Estimates for ideal, clean interfaces

{"compound": "Fm-3m Au (110) on P4/mmm MnIr (110)", "method": "ML-estimated r²SCAN+rVV10", "work of separation [J/m²]": 3.26}
{"compound": "Fm-3m KF (100) on P2_1/m ZrS3 (001)", "method": "ML-estimated r²SCAN+rVV10", "work of separation [J/m²]": 0.22}
{"compound": "P4/mmm MnPt(110) on P63/mmc MoS2(0001)", "method": "ML-estimated r²SCAN+rVV10", "remark": "this method failed a lab check: work of separation", "work of separation [J/m²]": 1.14}
{"compound": "La (001)/LiYF4 (101) stack", "method": "ML-estimated r²SCAN+rVV10", "remark": "this method failed a lab check: a work of adhesion's change between two substrates", "work of separation [J/m²]": 0.51}
{"compound": "Im-3m Cr(110) on Pm-3m Ti3AlN(110)", "method": "ML-estimated r²SCAN+rVV10", "work of separation [J/m²]": 3.73}
{"compound": "Fm-3m Au (110) on I4/mmm Ba4As2O (001)", "method": "ML-estimated r²SCAN+rVV10", "remark": "this method failed a lab check: work of separation", "work of separation [J/m²]": 1.75}
{"compound": "Ir(001) on S-ended Ti2SC(0001) (211 MAX structure)", "method": "ML-estimated r²SCAN+rVV10", "remark": "this method has passed no lab check, and failed one on pairs that react", "work of separation [J/m²]": 2.7}
{"compound": "P-3m1 Sb2Te (0001) on Pm-3m VIr3 (110)", "method": "ML-estimated r²SCAN+rVV10", "work of separation [J/m²]": 2.63}